README: all listed values are machine-learned estimates of what the stated method would give and should not be cited as calculations or measurements. Some random noise has been added.

For reference, the surrogate r2SCAN minimum segregation energy (interface minus semiconductor interior, at the most favourable site) for a single Ag interstitial sitting between the PdGa5 film and the Si(110) surface (remark: an idealized interface) is about -2.7 eV.
The predicted best-site segregation energy (interface minus semiconductor interior) for the Zn_i defect at the Si(100) face beneath a layer of amorphous ErLaO3 (remark: an idealized interface; a learned potential made the glass), using surrogate r2SCAN, is -1.8 eV.
The surrogate HSE06 value of the pairing energy for neutral pair from neutral constituents (isolated defects minus complex) for a substitutional Ag dopant paired with a Na interstitial (Ag_Si–Na_i) in diamond cubic elemental silicon is about 1.46 eV.
For the TaRh3/Si(100) heterointerface hosting one Sn atom in place of a host Si atom (remark: an idealized interface), the interfacial segregation energy (energy at the preferred interface site, taking the semiconductor interior as zero) expected from surrogate r2SCAN is -0.9 eV.
The surrogate r2SCAN result for the relaxed adhesion energy (work per area to split the interface, minimized over which surface keeps the impurity) of Fe(110) on TiN(001) with C at a coverage of 0.40 ML between them (remark: not checked against measurements) is about 1.40 J/m2.
With surrogate r2SCAN, the segregation energy for PdGe on Ge(111) with Ag at an interstitial site at the interface (remark: an idealized interface) is -1.9 eV.
The predicted dopant segregation energy (best interface site relative to the semiconductor interior, negative if the interface is preferred) for a single Zn atom replacing Ge sitting between the Ca5Si3 film and the Ge(100) surface (remark: an idealized interface), using surrogate r2SCAN, is -0.72 eV.
The surrogate r²SCAN+rVV10 functional places the relaxed adhesion energy (work per area to split the interface, minimized over which surface keeps the impurity) for Cd(0001) on polar orthorhombic hafnia-type HfO2(110) with Cl at 6.8 atoms per nm² trapped beneath the film (remark: this method failed a lab check: a work of adhesion's change between two substrates) at 1.1 J/m2.
We report the surrogate HSE06 E_b for neutral defects (energy cost of separating the pair) for Ga on Sn's site next to H on O's site in rutile SnO2 (P42/mnm) as 1.1 eV.
If you need the E_bind (neutral defects, positive = bound) for a Sb–Fe defect pair (Sb(Ga)–Fe(i)) in wurtzite GaN, surrogate HSE06 gives 0.4 eV.
In the surrogate HSE06 description of interstitial O next to interstitial Pd in diamond cubic Si (Fd-3m), the binding energy of the complex (neutral pair from neutral constituents, positive = bound) is 0.63 eV.
